Estimated by a model fitted to DFT

Y3Al5O12 (Ia-3d), Cl migration by the vacancy mechanism, garnet, on O's site, paired with a vacancy of O, charge +1 / ML-predicted r²SCAN / migration barrier 3.61 eV
monoclinic hafnium oxide, interstitial Fe (Fe_i) diffusion, +4 charge state / surrogate HSE / migration barrier 2.99 eV
hexagonal lanthanum oxide, interstitial Mg (Mg_i) diffusion, neutral / ML-estimated HSE / migration barrier 0.94 eV
wurtzite beryllium oxide, interstitial Fe (Fe_i) diffusion, +1 charge state / surrogate r²SCAN / migration barrier 0.98 eV
rhombohedral lanthanum aluminate, interstitial Sb (Sb_i) diffusion, +1 charge state / ML-estimated r²SCAN / migration barrier 1.11 eV
4H-silicon carbide, interstitial vanadium diffusion, -1 charge state / ML-HSE / migration barrier 2.81 eV
Si3N4 (P63/m), Mn migration by the interstitial mechanism, β-phase, charge +3 / ML-predicted r²SCAN / migration barrier 0.26 eV
bixbyite yttrium oxide, interstitial Bi (Bi_i) diffusion, -1 charge state / surrogate r²SCAN / migration barrier 1.31 eV
fcc gold, migration of the Cr_Au–V_Au pair / ML-estimated r²SCAN / migration barrier 0.48 eV
θ-alumina, migration of the P_Al–V_Al pair, -1 charge state / estimated r²SCAN / migration barrier 3.68 eV
zinc-blende indium phosphide, interstitial Ni (Ni_i) diffusion, +2 charge state / estimated HSE / migration barrier 0.97 eV
tetragonal zirconia, interstitial Pt (Pt_i) diffusion, +2 charge state / surrogate r²SCAN / migration barrier 2.13 eV